ML-HSE06 predicts that Ge2ZrO6 [P42/nmc] has an electronic part of the relative permittivity (εel) of 3.82.